In place of calculations or measurements, all entries below give a machine-learned model's estimate of what the named method would yield. Some random noise has been added.

Going by ML-HSE06, the neutral-pair binding energy (positive when the pair is more stable than its separate neutral parts) for Li at an interstitial site paired with the S_i defect at nearest-neighbour distance in HfZrO4 should be 3.0 eV.
Estimated neutral binding energy (referenced to the two isolated neutral defects, positive if pairing is favoured) for a defect pair in zinc-blende GaP with the Bi-on-Ga substitution next to interstitial S (ML-HSE06): 1.63 eV.
The ML-HSE06 prediction for the binding energy (separated minus paired, all defects neutral) of a single Ti atom replacing Ge with one Cu atom in place of a host Ge atom as its nearest neighbour in rutile GeO2 is 0.36 eV.
ML-HSE06 pair binding energy (neutral charge states, negative if unbound) for an interstitial Au atom paired with a single Se atom replacing O at nearest-neighbour distance in TiO2 (I41/amd): 0.81 eV.
Here the pair dissociation energy (energy needed to split the neutral pair into isolated neutral defects) for a pair of adjacent defects in ZrO2 (P21/c) comprising S substituting for O and a vacancy left by a missing Zr atom is given by ML-HSE06 as 4.97 eV.
[ML-HSE06] The binding energy (cost of moving the two defects far apart, all species neutral) for interstitial Sc paired with a single Cl atom replacing Se at nearest-neighbour distance in ZnSe is about 0.3 eV.
At the ML-HSE06 level, the binding energy (neutral pair relative to its separate neutral parts, positive if bound) for P at a site normally held by O and the Re_Ce substitutional defect side by side in fluorite CeO2 is about 2.07 eV.
We consider substitutional Se on the O site directly beside Nb occupying one Sn site in SnO2 (P42/mnm), for which the ML-HSE06 pair dissociation energy (energy needed to split the neutral pair into isolated neutral defects) is -0.5 eV.
If ML-HSE06 is used for one H atom in an interstitial position immediately neighbouring Sb on the O sublattice in bixbyite In2O3 (remark: all defects neutral), the resulting pair binding energy is about 0.5 eV.
Q: What is the ML-HSE06 binding energy for the C_Zn substitutional defect directly beside interstitial Pd in ZnSe (remark: all defects neutral)? A: 2.3 eV.
